Machine-learning estimates, not calculations

At the ML-estimated HSE06 level, the Li-N pair (Li_i–N_i) in m-HfO2 shows a binding energy E_b (positive = bound) for E_F at the CBM of 0.75 eV.
At the ML-estimated HSE06 level, Mg on C's site next to interstitial K in 4H-SiC (P63mc) shows a binding energy E_b (positive = bound) for E_F at midgap of 1.17 eV.